Estimated by a model fitted to DFT

With ML-estimated HSE06, we obtain for a carbon–sulfur defect pair (C_{O}–S_{O}) in cubic diindium trioxide a binding energy (positive if they attract) (Fermi level at the host's own trapped hole's level) of -4.84 eV.
Calculations on an interstitial copper atom adjacent to an interstitial vanadium atom in romarchite (tin(II) oxide) with estimated HSE06 yield a binding energy (positive if they attract) (between neutral defects) of 0.18 eV.
Calculations on Li on Ga's site next to interstitial O in β-Ga2O3 (C2/m) with ML-predicted HSE06 yield a binding energy (positive if they attract) (Li_Ga(-2) + O_i(0) → Li_Ga–O_i(-2)) of 0.6 eV.
Calculations on an arsenic–potassium defect pair (As_{O}–Kᵢ) in quartz (silicon(IV) oxide) (P3₂21, no. 154) with estimated HSE06 yield a binding energy (positive if they attract) (As_O(+2) + K_i(+1) → As_O–K_i(+3)) of -0.69 eV.
Calculations on N on O's site next to interstitial O in HfZrO4 (Pc) (an ordered alloy) with ML-predicted HSE06 yield a binding energy (positive if they attract) (N_O(-1) + O_i(0) → N_O–O_i(-1)) of 0.73 eV.
Calculations on a lithium–selenium defect pair (Li_{Al}–Se_{N}) in aluminium nitride with ML-HSE06 yield a binding energy (positive if they attract) (Fermi level at the conduction band's bottom) of 1.74 eV.
With ML-HSE06, we obtain for an iron–hafnium defect pair (Fe_{Ga}–Hf_{Ga}) in gallium mononitride a binding energy (positive if they attract) (Fermi level at the valence band's top) of 0.09 eV.
With ML-HSE06, we obtain for As on C's site next to interstitial Cr in C (Fd-3m) a binding energy (positive if they attract) (Fermi level at the valence band's top) of -1.64 eV.
With surrogate HSE06, we obtain for a phosphorus–vacancy defect pair (P_{Al}–v_{Al}) in sapphire (aluminum(III) oxide) a binding energy (positive if they attract) (P_Al(+2) + v_Al(0) → P_Al–v_Al(+2)) of 1.18 eV.
Calculations on a phosphorus–zirconium defect pair (P_{O}–Zr_{Zn}) in zinc monoxide with surrogate HSE06 yield a binding energy (positive if they attract) (Fermi level at mid-gap) of 1.03 eV.
With ML-estimated HSE06, we obtain for Re on Hf's site next to S on O's site in monoclinic HfO2 (P21/c) a binding energy (positive if they attract) (Re_Hf(+3) + S_O(+4) → Re_Hf–S_O(+7)) of -2.05 eV.
Calculations on a lanthanum–lithium defect pair (La_{O}–Liᵢ) in A-type lanthanum sesquioxide with ML-HSE06 yield a binding energy (positive if they attract) (La_O(+3) + Li_i(+1) → La_O–Li_i(+4)) of -0.05 eV.
With ML-HSE06, we obtain for a copper–selenium defect pair (Cu_{Hf}–Se_{O}) in zircon-type hafnium(IV) silicate a binding energy (positive if they attract) (Cu_Hf(-3) + Se_O(0) → Cu_Hf–Se_O(-3)) of 1.18 eV.
With estimated HSE06, we obtain for a magnesium–zinc defect pair (Mg_{Si}–Zn_{Si}) in 4H-carborundum (P6₃mc, no. 186) a binding energy (positive if they attract) (Fermi level at the valence band's top) of 0.11 eV.
Calculations on N on O's site next to interstitial Na in Si2N2O (Cmc21) with ML-estimated HSE06 yield a binding energy (positive if they attract) (between neutral defects) of 4.88 eV.
Calculations on a strontium–copper defect pair (Sr_{Si}–Cuᵢ) in elemental silicon with ML-estimated HSE06 yield a binding energy (positive if they attract) (Sr_Si(0) + Cu_i(+1) → Sr_Si–Cu_i(+1)) of 0.84 eV.